Within ML-r2SCAN+rVV10, the V<sub>2</sub>MnTl<sub>2</sub>O<sub>7</sub> (010) surface (space group C2/c, No. 15) is found to have an ionisation energy of 4.90 eV.
Within ML-r2SCAN+rVV10, the Ba<sub>2</sub>SiSe<sub>4</sub> (100) surface (space group Pnma, No. 62) is found to have an ionisation energy of 4.65 eV.